Note: every value here is a machine-learned estimate of the named method's result; none was calculated or measured. Some random noise has been added.

For the relaxed separation work (lower of the values for leaving the impurity on the film or on the substrate) of a layer of Rh(001) on a substrate of rutile-type SnO₂(110) with Mg at 3/4 monolayer coverage sandwiched between them (remark: this method failed a lab check: a work of adhesion's change between two substrates), surrogate r2SCAN+rVV10 yields about 2.6 J/m².
We consider Ti₂N on Si(100) with the Te_Si substitutional defect at the interface (remark: an idealized interface), for which the surrogate r2SCAN segregation energy (minimum dopant energy over interface sites minus its energy within the semiconductor) is -2.1 eV.
The table lists the surrogate r2SCAN relaxed work of separation (cost per unit area of detaching the film, with the impurity on the more favourable face) for the Cu(001)/anti-anatase-type Mo₂N(001) junction incorporating 4.4e14 atoms/cm² of C (remark: not checked against measurements) as 1.8 J/m².
Within surrogate HSE06, the incremental binding energy (separate cluster and interstitial minus the combined complex, all neutral) for Ge containing the Ta interstitial attached to a vacant site bordered by two Al in substitutional positions comes to about 2.0 eV.
Going by surrogate r2SCAN+rVV10, the impurity-modified work of separation for W(110) bonded to Fe2P-type Pd₂Si(0001) with F at an areal density of 11.1 nm^-2 in between (remark: this method has passed no lab check, and failed one on pairs that react) should be 0.95 J/m².
Here the relaxed work of separation (impurity left on the energetically preferred surface) for the Pd(111)/rhombohedral MoB2-type MoB₂(101̄4) stack with an amount of B equivalent to 0.62 ML between the layers (remark: not checked against measurements) is given by surrogate r2SCAN as about 2.5 J/m².
As for Cu₃Au(111) bonded to fluorite-type CaF₂(111) with Cl at an areal density of 9.0 nm^-2 in between (remark: this method failed a lab check: a work of adhesion's change between two substrates), the relaxed work of separation with surrogate r2SCAN+rVV10 comes out at 0.54 J/m².
Property: segregation energy (best interface site versus semiconductor bulk, negative values favour pile-up); system: In on a host lattice site at the interface that SiGe(100) forms with Sr (remark: an idealized interface); surrogate r2SCAN value: -1.4 eV.
For the binding energy E$_b$ (positive means attraction) for neutral pair from neutral constituents for vanadium at a substitutional site neighboring interstitial F in diamond-cubic Ge (Fd-3m), the surrogate HSE06 value is 2.2 eV.
Within the surrogate r2SCAN approximation, the segregation energy for TiPt₃ on Si(100) with a substitutional Bi atom at the interface (remark: an idealized interface) takes the value -0.5 eV.
